{"compound": "C5Cs6N3AgO7", "space_group": "P2_1/m", "method": "ML-r2SCAN + spin-orbit coupling", "conduction-band spin-splitting coefficient α [eV Å]": 0.000}
{"compound": "NaAuSO", "space_group": "Fmmm", "method": "ML-r2SCAN + spin-orbit coupling", "conduction-band spin-splitting coefficient α [eV Å]": 0.000}
{"compound": "NaSrLuBr6", "space_group": "P-31c", "method": "ML-r2SCAN + spin-orbit coupling", "conduction-band spin-splitting coefficient α [eV Å]": 0.000}
{"compound": "Rb2SrAs2O7", "space_group": "C2/c", "method": "ML-r2SCAN + spin-orbit coupling", "conduction-band spin-splitting coefficient α [eV Å]": 0.000}
{"compound": "ZnSe2O6F2", "space_group": "P-3", "method": "ML-r2SCAN + spin-orbit coupling", "conduction-band spin-splitting coefficient α [eV Å]": 0.000}
{"compound": "LaBiOS2", "space_group": "P4/nmm", "method": "ML-r2SCAN + spin-orbit coupling", "conduction-band spin-splitting coefficient α [eV Å]": 0.000}
{"compound": "CsRbCr2Se7", "space_group": "P1", "method": "ML-r2SCAN + spin-orbit coupling", "conduction-band spin-splitting coefficient α [eV Å]": 0.114}
{"compound": "Cd2ScNbO6", "space_group": "C2/m", "method": "ML-r2SCAN + spin-orbit coupling", "conduction-band spin-splitting coefficient α [eV Å]": 0.000}